| formula | symmetry | system | functional | remark | result |
|---|---|---|---|---|---|
| EuBaF4 | Cmmm | - | ML-DFT (r2SCAN) | - | vibrational free energy F_vib at T = 1000 K -386 meV per atom |
| ZrCo3MoO7 | P2 | neutral Zr vacancy, Zr-rich | ML-DFT (r2SCAN) | - | unrelaxed defect formation energy 12.1 eV |
| Sn2Ag4Co3Ba3 | Fddd | - | ML-DFT (r2SCAN) | - | D_calc 6.86 g/cm³ |
| KYSe2O6 | Pnma | - | ML-DFT (r2SCAN) | - | electron effective mass along c 4.7 mₑ |
| amorphous Se-Ge (3 at.% Ge, balance Se) | - | - | ML-r²SCAN+rVV10 | a learned potential made the glass | mean coordination number (MCN) 2.1 |
| IrMn3Fe2 | R-3 | - | ML-DFT (r2SCAN) | - | D_calc 9.8 g/cm³ |
| SnGaS | P4/nmm | - | ML-DFT (r2SCAN) | - | ωp,min 2.15 eV |
| CuIn2Mg3SrBa5Sb3 | P-3m1 | - | ML-DFT (r2SCAN) | - | K/μ 1.58 |
| IrMnCsH6 | P6_322 | - | ML-DFT (r2SCAN) | - | Young's modulus E 30.1 GPa |
| LaYSe2F2 | P4mm | - | ML-DFT (r2SCAN) | - | effective longitudinal optical phonon frequency 34.4 meV |
| C16H20N10O4P2Mg | P-1 | - | ML-r²SCAN + spin-orbit coupling | - | Eg (r2SCAN+SOC) 3.86 eV |
| In0.4375Al0.0625Ga0.5P/In0.125Ga0.875As0.25P0.75 on AlAs0.25Sb0.75(001) | - | - | ML-HSE06 + spin-orbit coupling | - | predicted Eg(In0.125Ga0.875As0.25P0.75) 0.554 eV |
| ZnIr3 | Pm-3m | - | ML-DFT (r2SCAN) | - | interband ε2 at 5 eV 6.25 |
| Ti6Sr3O9N4 | P3 | - | ML-DFT (r2SCAN) | - | splitting of the top two valence bands 0.013 eV |
| Ir5Ta2Si | Pbam | - | ML-DFT (r2SCAN) | - | ρ × λ (best axis) 16.5 ×10⁻¹⁶ Ω m² |
| IrAgRbCl6 | P312 | - | ML-r²SCAN+rVV10 | - | volume magnetization μ0M 0.037 T |